A fitted model's guesses (not simulated directly)

When YRh2PdPt4Al4 in I4/mmm is calculated with ML-r²SCAN, the interband ε2 (1.25 eV) is 30.4.

When the (01-12) surface plane of rhombohedral Sr3(AsO4)2 (strontium arsenate) in R-3m, rhombohedral is calculated with ML-r²SCAN, the filled surface states above valence top is 0.450 eV.

We ran ML-r2SCAN+rVV10 shifted to the HSE06 gap on rhombohedral Ra2TeS in R-3m, rhombohedral and found that its birefringence at long wavelengths is 0.0074.

When monoclinic ZnBe4Ga2Si2N8 in P2/c, monoclinic is calculated with ML-r²SCAN, the volume is 9.02 Å³ per atom.

When rhombohedral SnBr3 in R-3m, rhombohedral is calculated with ML-r2SCAN+rVV10, the vibrational free energy (1000 K) is -556 meV/atom.

When monoclinic Sr2AlUO6 in P2_1/c, monoclinic is calculated with ML-r2SCAN+U shifted to the HSE06 gap, the birefringence at long wavelengths is 0.0101.

When monoclinic CaN in C2/m, monoclinic is calculated with ML-r²SCAN, the isochoric specific heat at 298 K is 0.787 J/(g K).

When the monoclinic MnV4O8 (100) surface in Cm, monoclinic (from the bulk band edges) is calculated with ML-r2SCAN+U, the electron affinity is 3.83 eV.